Ba2CaIr (Immm)
functional: ML-r2SCAN+rVV10
modulus of elasticity in shear: 9.0 GPa

orthorhombic Ca$_2$GeO$_4$ (Pnma), $\mathrm{Sb_{Ge}}$ defect
functional: ML-HSE06 hybrid DFT
remark: further charges may be stable
ε(0/+1) − E$_v$: 3.60 eV

Np3GeI3Br20 (P-1), (001) surface
functional: ML-r2SCAN meta-GGA
VBM depth below vacuum: 6.88 eV

orthorhombic Nb$_4$Ta$_2$Sc$_9$Mg$_3$N$_{18}$ (Pmm2)
functional: ML-r2SCAN meta-GGA
K$_0$: 246 GPa

Be13Ge (Fm-3c)
functional: ML-r2SCAN meta-GGA
K$_0$: 114 GPa

rhombohedral RbNdS$_2$ (10$\bar{1}$4) on rhombohedral RbLuO$_2$ (10$\bar{1}$1)
functional: ML-r2SCAN+rVV10
remark: this method failed a lab check
W$_{sep}$: 0.68 J m-2

amorphous N$_{69}$Si$_{31}$ (2.445 g/cc)
functional: ML-r2SCAN meta-GGA
remark: a learned potential made the glass
static relative permittivity: 7.7

NaNbO$_3$–AgTaO$_3$ heterointerface grown on Sr$_{0.5}$Pb$_{0.5}$SnO$_3$(001)
functional: an ML model of a dielectric-dependent hybrid with spin–orbit coupling
remark: this method failed a lab check
valence band offset (NaNbO$_3$ relative to AgTaO$_3$): -0.31 eV